Estimates, from a fitted model

Columns: ML-estimated mean atomic volume [Å³]; ML-estimated thermal conductivity [W/mK]
HoK4I3O11 is 17.96 0.84
Nd2Al6H6Se15 is 23.8 1.05
Ba2Cl0.4OF1.6 is 21.8 1.29
C5H4BrO2 is 11.78 2.15
Ti5Fe3O is 13.11 7.1
Mg3H2C2O8 is 9.21 3.61
BaSmSn2.4P0.6 is 30.1 8.4
CsNi is 40.2 3.09
La2TiPb8 is 28.4 11.3
Li2MgAg0.95Pt0.05 is 17.38 94
Na2PbH10N2O13 is 10.26 1.00
LiTlBiAs3Se8 is 25.7 0.468
SrH2C6SO4 is 12.13 1.71
PH5CNO2 is 9.27 1.73
CsCaAs (P63/mmc) is 35.9 1.28
ZrHSe2Cl13 is 27.0 0.77
PdCoS2 is 15.62 45.3
RbLuMo2O8 is 16.66 2.35
InCu(MoS4)2 is 20.8 3.09
SrLi4O3 is 10.60 6.0
LiH9SC13 is 10.72 3.07
Ca8Li4.43Ge41.57 is 20.8 12.6
La3SnBr3 is 33.7 3.34
Tm0.99Er0.01NiAl4Ge2 is 18.27 21.5